Properties predicted by machine learning for materials that may not exist (not simulated directly).

| formula | method | remark | electron barrier [eV] |
|---|---|---|---|
| amorphous Sc0.7Hf0.3O1.65 on InAs | ML-r²SCAN with hybrid band edges | a learned potential made the glass; this method failed a lab check | 3.39 |
| amorphous Ta0.7La0.3O2.2 deposited on MoTe2 monolayer | ML-r²SCAN with hybrid band edges | a learned potential made the glass; this method failed a lab check | 1.31 |
| amorphous B2O3 deposited on 4H-SiC | ML-r²SCAN with hybrid band edges | a learned potential made the glass; this method failed a lab check | 3.68 |
| amorphous AlSmO3 on GaN | ML-r²SCAN with hybrid band edges | a learned potential made the glass; this method failed a lab check; 4f levels left out | 1.88 |
| amorphous SmN0.39O0.91 deposited on SiGe3 | ML-r²SCAN with hybrid band edges | a learned potential made the glass; this method failed a lab check; 4f levels left out | 1.26 |
| amorphous Zn0.6Hf0.4O1.4 deposited on GaN | ML-r²SCAN with hybrid band edges | a learned potential made the glass; this method failed a lab check | 0.65 |
| amorphous Y0.9Hf0.1O1.55 on Si | ML-r²SCAN with hybrid band edges | a learned potential made the glass; this method failed a lab check | 1.63 |
| amorphous Sr0.3Ca0.7O deposited on GaN | ML-r²SCAN with hybrid band edges | a learned potential made the glass; this method failed a lab check | 1.01 |